Output of a DFT surrogate for possibly hypothetical materials (not calculations).

According to ML-hybrid DFT (HSE06), La5O2PS4 (No. 12) has a below-gap reflectance of 0.187.
According to ML-DFT (r2SCAN), KCo26Ni (No. 147) has an average interband ε₂ between 800 and 2500 nm of 45.5.
At the ML-DFT (r2SCAN) level, Mn3Pd2NiAl3 (No. 189) shows a lowest plasma frequency ωp of 4.02 eV.
According to ML-r2SCAN+rVV10 shifted to the HSE06 gap, KNb2PS10 (Pca21) has a refractive index n (λ = 589 nm) of 2.63.